Estimated by a model fitted to DFT

Calculations on C on O's site next to Li on Al's site in α-Al2O3 (R-3c) with ML-estimated HSE06 hybrid DFT yield a binding energy for (C(O)-Li(Al))^{+5} formed from C(O)^{+6} + Li(Al)^{-1} (positive means attraction) of 4.95 eV.
Calculations on Zr on Ga's site next to interstitial N in beta-Ga2O3 (C2/m) with ML-predicted HSE06 hybrid DFT yield a binding energy for n-type limit, EF = Ec (positive means attraction) of 1.06 eV.
Calculations on the lithium–germanium complex (Li(i)–Ge(Si)) in 4H-CSi (P6_3mc) with ML-estimated HSE06 hybrid DFT yield a binding energy for p-type limit, EF = Ev (positive means attraction) of 0.12 eV.
With ML-HSE06 hybrid DFT, we obtain for the scandium–aluminum complex (Sc(Si)–Al(Si)) in low quartz (O2Si) a binding energy for EF = Ev + Eg/2 (positive means attraction) of -1.26 eV.
Calculations on the sodium–carbon complex (Na(i)–C(N)) in h-BN (P6_3/mmc) with ML-estimated HSE06 hybrid DFT yield a binding energy for neutral pair from neutral constituents (positive means attraction) of 4.31 eV.
With ML-predicted HSE06 hybrid DFT, we obtain for Li on Hf's site next to Ti on Zr's site in HfZrO4 (Pc) (an ordered alloy) a binding energy for (Li(Hf)-Ti(Zr))^{-3} formed from Li(Hf)^{-3} + Ti(Zr)^{0} (positive means attraction) of 0.31 eV.
With estimated HSE06 hybrid DFT, we obtain for the sodium–fluorine complex (Na(Zr)–F(O)) in monoclinic O2Zr (P2_1/c) a binding energy for EF = Ev + Eg/2 (positive means attraction) of 1.23 eV.
Calculations on the carbon–carbon complex (C(i)–C(N)) in beta-N4Si3 with ML-estimated HSE06 hybrid DFT yield a binding energy for (C(N)-C(i))^{+2} formed from C(N)^{+1} + C(i)^{+1} (positive means attraction) of 2.05 eV.
Calculations on the hydrogen–carbon complex (H(i)–C(i)) in o-HfO2 (Pca2_1) with estimated HSE06 hybrid DFT yield a binding energy for Fermi level at the host's own trapped hole's level (positive means attraction) of -0.42 eV.
With surrogate HSE06 hybrid DFT, we obtain for the iron–tellurium complex (Fe(i)–Te(Si)) in Si a binding energy for (Te(Si)-Fe(i))^{+1} formed from Te(Si)^{+1} + Fe(i)^{0} (positive means attraction) of 0.31 eV.
With estimated HSE06 hybrid DFT, we obtain for B on Zn's site next to Y on Zn's site in wurtzite ZnO (P63mc) a binding energy for (B(Zn)-Y(Zn))^{+2} formed from B(Zn)^{+1} + Y(Zn)^{+1} (positive means attraction) of -0.21 eV.
Calculations on the hafnium–iron complex (Hf(Ga)–Fe(Ga)) in GaN with estimated HSE06 hybrid DFT yield a binding energy for (Fe(Ga)-Hf(Ga))^{+1} formed from Fe(Ga)^{0} + Hf(Ga)^{+1} (positive means attraction) of 0.09 eV.